Estimated by a model fitted to DFT

wurtzite beryllium monoxide, boron-titanium pair (B_{Be}–Ti_{Be}) by estimated HSE06 → association energy (> 0 is attractive) for B_{Be}′ + Ti_{Be}× ⇌ (B_{Be}-Ti_{Be})′ 1.4 eV
diamond (carbon), tin-strontium pair (Sn_{C}–Sr_{C}) by surrogate HSE06 → association energy (> 0 is attractive) for Sn_{C}× + Sr_{C}′ ⇌ (Sn_{C}-Sr_{C})′ 2.29 eV